A fitted model's guesses for possibly hypothetical materials (not calculations).

At the ML-DFT (r2SCAN) level, amorphous Hf46Zr30La24 oxynitride with 6% N (remark: a learned potential made the glass) shows a total dielectric constant (electronic + ionic) of 22.6.
According to ML-DFT (r2SCAN), a-SnAlOxNy (Sn:Al = 70:30, O:N = 91:9) (remark: a learned potential made the glass) has a total dielectric constant (electronic + ionic) of 14.3.
At the ML-DFT (r2SCAN) level, a-In₀.₆₃W₀.₁₈Sn₀.₁₄Ga₀.₀₅O₁.₈₄ (remark: a learned potential made the glass) shows a total dielectric constant (electronic + ionic) of 16.1.
According to ML-DFT (r2SCAN), a-Ge₀.₁₅Sb₀.₃₇Te₀.₄₈ (remark: a learned potential made the glass) has a total dielectric constant (electronic + ionic) of 41.8.
According to ML-DFT (r2SCAN), a-ZrLaMgPOxNy (Zr:La:Mg:P = 47:24:22:7, O:N = 88:12) (remark: a learned potential made the glass) has a total dielectric constant (electronic + ionic) of 21.2.
According to ML-DFT (r2SCAN), a-Al₀.₅₇In₀.₃₁B₀.₁₂O₁.₅ (remark: a learned potential made the glass) has a total dielectric constant (electronic + ionic) of 10.2.
At the ML-DFT (r2SCAN) level, amorphous Bi51Zr28W21 oxide (remark: a learned potential made the glass) shows a total dielectric constant (electronic + ionic) of 22.6.
According to ML-DFT (r2SCAN), a-SiBOxNy (Si:B = 76:24, O:N = 35:65) (remark: a learned potential made the glass) has a total dielectric constant (electronic + ionic) of 6.37.